Estimates for ideal, clean interfaces

Task: estimate the ML-estimated r²SCAN+rVV10 result for PdTe(10-10)/PtTe(0001).
Answer: separation work 0.49 J m⁻²

Task: estimate the ML-estimated r²SCAN+rVV10 result for TaB2(10-11)/Gd2BiO2(101).
Answer: separation work 1.62 J m⁻²

Q: What does ML-estimated r²SCAN+rVV10 give for PbS(110)/Ge(110)?
A: The separation work is 1.07 J m⁻².

Task: estimate the ML-estimated r²SCAN+rVV10 result for Pm-3m NdHg(111) on P-3m1 HfS2(0001) (remark: this method failed a lab check: work of separation).
Answer: separation work 1.53 J m⁻²